Approximate values from a learned model for materials that may not exist (not calculations):

| Crystal | Functional | Remark | Electron barrier [eV] |
|---|---|---|---|
| monolayer MoSSe (Se side down) on Tl(0001) | ML-r²SCAN+rVV10 with HSE06 band edges | this method failed a lab check | 0.45 |
| monolayer PtTe2 on Td-WTe2 | ML-r²SCAN+rVV10 with HSE06 band edges | this method failed a lab check | 0.82 |
| antimony(01$\bar{1}$2)/single-layer zirconium diselenide | ML-r²SCAN+rVV10 with HSE06 band edges | this method failed a lab check | 0.23 |
| zinc(10$\bar{1}$0)/single-layer tin disulfide | ML-r²SCAN+rVV10 with HSE06 band edges | this method failed a lab check | 0.18 |
| silver(110)/single-layer molybdenum ditelluride | ML-r²SCAN+rVV10 with HSE06 band edges | this method failed a lab check | 0.40 |
| silver(100)/single-layer antimony telluride | ML-r²SCAN+rVV10 with HSE06 band edges | this method failed a lab check | -0.30 |
| arsenic(01$\bar{1}$2)/single-layer palladium diselenide | ML-r²SCAN+rVV10 with HSE06 band edges | this method failed a lab check | 0.88 |
| niobium(110)/single-layer tin diselenide | ML-r²SCAN+rVV10 with HSE06 band edges | this method failed a lab check | 0.59 |
| titanium disulfide/single-layer platinum ditelluride | ML-r²SCAN+rVV10 with HSE06 band edges | this method failed a lab check | 1.03 |
| monolayer HfSe2 on AuAl2(111) | ML-r²SCAN+rVV10 with HSE06 band edges | this method failed a lab check | 0.21 |
| molybdenum disilicide (110)/single-layer tungsten disulfide | ML-r²SCAN+rVV10 with HSE06 band edges | this method failed a lab check | 0.47 |
| monolayer SnO on In(101) | ML-r²SCAN+rVV10 with HSE06 band edges | this method failed a lab check | 1.57 |
| vanadium nitride (100)/single-layer hafnium disulfide | ML-r²SCAN+rVV10 with HSE06 band edges | this method failed a lab check | 0.26 |
| cadmium(0001)/single-layer hafnium disulfide | ML-r²SCAN+rVV10 with HSE06 band edges | this method failed a lab check | 0.23 |
| zirconium silicon selenide/single-layer tungsten disulfide | ML-r²SCAN+rVV10 with HSE06 band edges | this method failed a lab check | 1.16 |
| tantalum disulfide/single-layer h-BN | ML-r²SCAN+rVV10 with HSE06 band edges | this method failed a lab check | 3.99 |
| monolayer SnS on VS2 | ML-r²SCAN+rVV10 with HSE06 band edges | this method failed a lab check | 1.83 |
| nickel(111)/single-layer tungsten diselenide | ML-r²SCAN+rVV10 with HSE06 band edges | this method failed a lab check | 0.83 |
| rhodium(110)/single-layer MoSi$_2$N$_4$ | ML-r²SCAN+rVV10 with HSE06 band edges | this method failed a lab check | 0.21 |
| 1T-TaS$_2$/single-layer tungsten diselenide | ML-r²SCAN+rVV10 with HSE06 band edges | this method failed a lab check | 1.54 |
| iron(110)/single-layer tungsten disulfide | ML-r²SCAN+rVV10 with HSE06 band edges | this method failed a lab check | 0.78 |
| arsenic(01$\bar{1}$2)/single-layer palladium disulfide | ML-r²SCAN+rVV10 with HSE06 band edges | this method failed a lab check | 0.58 |
| tantalum nitride (100)/single-layer zirconium nitride chloride | ML-r²SCAN+rVV10 with HSE06 band edges | this method failed a lab check | -0.20 |
| niobium carbide (100)/single-layer MoSi$_2$N$_4$ | ML-r²SCAN+rVV10 with HSE06 band edges | this method failed a lab check | 0.05 |
| 1T-TaS$_2$/single-layer bismuth oxychloride | ML-r²SCAN+rVV10 with HSE06 band edges | this method failed a lab check | 0.62 |
| niobium diselenide/single-layer bismuth oxybromide | ML-r²SCAN+rVV10 with HSE06 band edges | this method failed a lab check | 0.87 |
| monolayer SnSe2 on Ag(110) | ML-r²SCAN+rVV10 with HSE06 band edges | this method failed a lab check | 0.02 |
| zinc(0001)/single-layer WSi$_2$N$_4$ | ML-r²SCAN+rVV10 with HSE06 band edges | this method failed a lab check | 0.96 |
| nickel(110)/single-layer hafnium diselenide | ML-r²SCAN+rVV10 with HSE06 band edges | this method failed a lab check | 0.27 |
| niobium nitride (100)/single-layer palladium diselenide | ML-r²SCAN+rVV10 with HSE06 band edges | this method failed a lab check | 0.85 |
| magnesium(0001)/single-layer zirconium diselenide | ML-r²SCAN+rVV10 with HSE06 band edges | this method failed a lab check | 0.23 |
| nickel monoaluminide (110)/single-layer gallium telluride | ML-r²SCAN+rVV10 with HSE06 band edges | this method failed a lab check | 0.57 |